Estimates, from a fitted model

# ML-estimated band gap [eV]; ML-estimated fusion temperature [kelvin]
AgLaSi2Se6, 2.14, 1194
LaCClO2 (P2_1/m, #11), 5.29, 1318
Br6SeSn4, 2.47, 595
Sn0.27Al0.73O2, 5.55, 1990
Rb2SnBr5.6I0.4, 2.39, 780
SnCdNa2Te4, 1.11, 942
Ce0.12La1.88Al0.33SbS5, 1.86, 1425
AgHgSCl, 2.40, 706
Sn2Sm2B4O11, 3.94, 1461
Lu0.95In0.05MnO3, 1.19, 2094
SrCaSiS3.96O0.04, 3.90, 1494
Zn2Na2BN3, 2.57, 1216
ZnCd2As2, 0.39, 1026
AlCsGe5Se12, 2.09, 942
AlAs0.8P0.2, 2.14, 1991
Y0.89Cr0.11N, 1.51, 2431
K5O6W, 3.64, 1191
Cu0.5Ga2.81S1.19, 1.26, 785
B2Pb2Se5, 1.70, 959
SmLiSrSe3, 2.74, 1593
Ba2Bi1.92N0.08Se3O2, 1.31, 1276
In0.75SbGa0.25, 0.25, 825
Al0.9979Fe0.0021N, 6.01, 2922
LaSmS3, 2.16, 1934
FeSeO3, 2.61, 1024
BiKSe6, 1.21, 730
Li0.1Na0.9PSe2, 2.01, 709
K0.8Rb0.2Cl, 8.17, 968
Ta3Cl8 (P-3m1, #164), 1.22, 856
LiEu2Si0.9Ge0.1I3N2, 1.92, 1151
Li9CrCl3C3, 1.65, 1010
Sr3SiSe5, 2.94, 1561